{"compound": "Al0.39Si0.34B0.27O1.67 glass", "method": "ML-r2SCAN with HSE06's shift", "remark": "a learned potential made the glass; this method failed a lab check", "predicted Tauc optical gap [eV]": 6.75}
{"compound": "Te3BiAs", "space_group": "C2/m", "method": "ML-hybrid DFT (HSE06)", "predicted band gap [eV]": 0.66}
{"compound": "Ba3Ru2O7", "space_group": "Cmc21", "system": "(100) surface", "method": "ML-DFT (r2SCAN)", "workfunction [eV]": 1.75}
{"compound": "Rh2Sn–AlP(110) interface", "method": "ML-r2SCAN with HSE06 band edges", "remark": "this method failed a lab check", "barrier height ΦBn [eV]": 0.83}